According to ML-r2SCAN, an InMgLa3S7(10-10) slab [P63, hexagonal] (from the bulk band edges) has an E_vac − E_VBM of 5.7 eV. At the ML-r²SCAN+rVV10 level, a VCs5AsH2Cl11(100) slab [C2/m, monoclinic] (from the bulk band edges) shows an E_vac − E_VBM of 5.1 eV. According to ML-r²SCAN+rVV10, the (001) surface of CsAgMgS2 [Cmme] (from the bulk band edges) has an E_vac − E_VBM of 3.3 eV. According to ML-HSE06, the (10-1) surface of NaNb3O8 [P21/c] (from the bulk band edges) has an E_vac − E_VBM of 8.9 eV. At the ML-r²SCAN+rVV10 level, an InLi5K2Br10(10-11) slab [P61, hexagonal] (from the bulk band edges) shows an E_vac − E_VBM of 6.7 eV. At the ML-r2SCAN level, a Bi2PbO4(110) slab [I4/mmm, tetragonal] (from the bulk band edges) shows an E_vac − E_VBM of 4.5 eV. At the ML-r2SCAN level, a CuBe4MgSi4O14(010) slab [P1, triclinic] (from the bulk band edges) shows an E_vac − E_VBM of 7.1 eV. At the ML-HSE06 level, a Ga4In3SbP6(112) slab [P-4m2, tetragonal] (from the bulk band edges) shows an E_vac − E_VBM of 5.2 eV. According to ML-r²SCAN+U, the (100) surface of CoAs2Te2O10 [P-1] (from the bulk band edges) has an E_vac − E_VBM of 6.5 eV. According to ML-HSE06, the (010) surface of Mg3B2N4 [P2/c] (from the bulk band edges) has an E_vac − E_VBM of 5.3 eV. At the ML-r2SCAN level, a BaSbAsO6(0001) slab [P312, trigonal] (from the bulk band edges) shows an E_vac − E_VBM of 4.4 eV. According to ML-r2SCAN, a TiCdO3(100) slab [P21/m, monoclinic] (from the bulk band edges) has an E_vac − E_VBM of 6.7 eV.